# Values estimated by a neural network for known or invented materials

ML-r2SCAN+rVV10 run on Mo₃Ga (110)/cubic ZnS (110) stack finished: potential step due to the interface dipole = -0.65 eV
ML-r2SCAN + spin-orbit coupling run on C₃H₄N₃ORbMo₃ [P1̄] finished: r2SCAN gap with SOC = 1.14 eV
ML-r2SCAN+rVV10 run on BiGeTe₃ [R3̄] finished: splitting of the top two valence bands = 0.626 eV
ML-r2SCAN+rVV10 shifted to the HSE06 gap run on LiUBr₆ [P3̄1m] finished: theoretical maximum power conversion efficiency of a 0.5 μm thick solar cell from direct absorption = 5.3 %
ML-r2SCAN run on S₂MnIr₄Po₃ [P4̄m2] finished: bulk modulus under hydrostatic loading = 88 GPa
ML-r2SCAN+U run on CaMg₇Mn₈Cu₈O₃₂ [P4/nmm] finished: saturation magnetic polarisation J_s = 0.284 T
ML-r2SCAN run on IrFe₃Al₄ [P4/mmm] finished: vibrational Helmholtz energy A_vib at 1000 K = -289 meV atom⁻¹
ML-HSE06 + spin-orbit coupling run on In0.875Ga0.125As/AlAs on In0.375Al0.625P(001) finished: estimated band gap of AlAs = 1.96 eV